Machine-learning estimates, not calculations

According to estimated HSE06, a lanthanum atom occupying a beryllium site next to lanthanum replacing a beryllium atom in wurtzite BeO has a neutral binding energy of 2.11 eV.
According to ML-predicted HSE06, the S_N-Fe_i pair in wurtzite GaN (P63mc) has a binding energy (positive if they attract) (S_N(+1) + Fe_i(+1) → S_N–Fe_i(+2)) of -0.7 eV.
According to ML-estimated HSE06, the Ta_Hf-Ti_Hf pair in HfZrO4 (Pc) (an ordered alloy) has a pair binding energy (Ta_Hf(+1) + Ti_Hf(0) → Ta_Hf–Ti_Hf(+1)) of 0.14 eV.
According to surrogate HSE06, Na on In's site next to Sc on In's site in cubic InP (F-43m) has a binding energy when E_F lies at the conduction band's bottom of -0.01 eV.